According to ML-DFT (r2SCAN), AuBiPd6 (space group Fm-3m) has a rms Fermi velocity of 3.16 ×10⁵ m/s.